Estimates, from a fitted model

ML-estimated melting point T_m [K]
Ca2YPO6 | 2127
Cd1 Cs1 | 505
Mo1 N3 Sc1 | 1813
Ge3H9In | 328
Cd2 Mg1 S3 | 1548
Nb0.83Zr0.17As | 2156